Learned estimates of DFT results

ML-r2SCAN+rVV10 with HSE06 band edges gives the W(110)/Cu₂O(111) interface an n-type barrier height of 1.02 eV.

ML-r2SCAN+rVV10 with HSE06 band edges gives the Ir(001)/Sc₂Si₂O₇(110) interface an n-type barrier height of 2.47 eV.

ML-r2SCAN+rVV10 with HSE06 band edges predicts that Hf(0001) on Y2Si2O7(110) (thortveitite structure) has an n-type barrier height of 1.61 eV.

ML-r2SCAN+rVV10 with HSE06 band edges gives the TiAl(101)/Sb₂O₃(100) interface an n-type barrier height of 0.90 eV.

ML-r2SCAN+rVV10 with HSE06 band edges predicts that the Au(001)/CaO(001) interface has an n-type barrier height of 3.43 eV.

ML-r2SCAN+rVV10 with HSE06 band edges predicts that the AgMg(110)/YVO₄(100) interface has an n-type barrier height of 0.28 eV.

ML-r2SCAN+rVV10 with HSE06 band edges gives the Co(0001)/Hf-terminated SrHfO₃(101) interface an n-type barrier height of 2.73 eV.

ML-r2SCAN+rVV10 with HSE06 band edges predicts that the Y(0001)/SrO-terminated SrTiO₃(001) interface has an n-type barrier height of 0.04 eV.

ML-r2SCAN+rVV10 with HSE06 band edges predicts that the Os(0001)/Hf-terminated SrHfO₃(010) interface has an n-type barrier height of 2.73 eV.

ML-r2SCAN+rVV10 with HSE06 band edges gives the RuAl(110)/Si-terminated La₂SiO₅(010) interface an n-type barrier height of 2.21 eV.

ML-r2SCAN+rVV10 with HSE06 band edges predicts that the Cu(111)/LaInO₃(010) interface has an n-type barrier height of 2.10 eV.

ML-r2SCAN+rVV10 with HSE06 band edges gives Ag(001) on BaO(110) (rock salt structure) an n-type barrier height of 1.16 eV.

ML-r2SCAN+rVV10 with HSE06 band edges gives Cd(0001) on Sc2Si2O7(111) (thortveitite structure) an n-type barrier height of 1.92 eV.

ML-r2SCAN+rVV10 with HSE06 band edges gives the Bi(0001)/BaWO₄(101) interface an n-type barrier height of 3.30 eV.

ML-r2SCAN+rVV10 with HSE06 band edges gives the Al(111)/rutile-type SiO₂(100) interface an n-type barrier height of 2.10 eV.

ML-r2SCAN+rVV10 with HSE06 band edges gives the NiAl(110)/β-gallia-type Al₂O₃(100) interface an n-type barrier height of 2.78 eV.